# Values estimated by a neural network for real and hypothetical materials (not first-principles results)

Pm-3m RuAl (110) deposited on Im-3m V (110), coincidence cell 2; ML-r2SCAN+rVV10; contact potential difference Φ(film) − Φ(substrate): -0.19 eV
Fm-3m ScSe (100) deposited on Fm-3m Cu (110), coincidence cell 4; ML-r2SCAN+rVV10; contact potential difference Φ(film) − Φ(substrate): -1.49 eV
Fm-3m La (111) deposited on Pm-3m SrTl (111); ML-r2SCAN+rVV10; contact potential difference Φ(film) − Φ(substrate): -0.24 eV
Fm-3m HfN (100) deposited on Pnma NiGe (101); ML-r2SCAN+rVV10; contact potential difference Φ(film) − Φ(substrate): -2.66 eV
Im-3m Mo (111) deposited on Pmmn Ag3Sn (100); ML-r2SCAN+rVV10; contact potential difference Φ(film) − Φ(substrate): -0.54 eV
P63/mmc Nb2AlC (10-10) deposited on P63/mmc Zn (0001); ML-r2SCAN+rVV10; contact potential difference Φ(film) − Φ(substrate): -0.01 eV
P63/mmc Cd(0001) on P-421c Pd4S(100); ML-r2SCAN+rVV10; contact potential difference Φ(film) − Φ(substrate): -0.90 eV
P-3m1 NiTe2 (0001) deposited on Pm-3m NiAl (110); ML-r2SCAN+rVV10; contact potential difference Φ(film) − Φ(substrate): -0.22 eV
P4/mmm PdHg(110) on P63/mmc Ta4AlC3(0001); ML-r2SCAN+rVV10; contact potential difference Φ(film) − Φ(substrate): -0.43 eV
Cmcm HfTe5(010) on P4/nmm ZrSiS(001); ML-r2SCAN+rVV10; contact potential difference Φ(film) − Φ(substrate): -0.32 eV
P6222 NbSi2 (0001) deposited on Fm-3m Au (100); ML-r2SCAN+rVV10; contact potential difference Φ(film) − Φ(substrate): -1.03 eV
P63/mmc Hf (0001) deposited on I4/mmm Hf3Te2 (001); ML-r2SCAN+rVV10; contact potential difference Φ(film) − Φ(substrate): 0.55 eV
I4/mcm Ta5Ge3 (101) deposited on P6/mmm LaCu2 (0001); ML-r2SCAN+rVV10; contact potential difference Φ(film) − Φ(substrate): -0.27 eV
Fm-3m Ir2P (100) deposited on I4/mcm W2B (001); ML-r2SCAN+rVV10; contact potential difference Φ(film) − Φ(substrate): 0.00 eV
Pmmn RuB2 (110) deposited on I4/mcm Mo2B (001); ML-r2SCAN+rVV10; contact potential difference Φ(film) − Φ(substrate): 0.39 eV
Pm-3m NiAl (110) deposited on Fd-3m YNi2 (100); ML-r2SCAN+rVV10; contact potential difference Φ(film) − Φ(substrate): 1.00 eV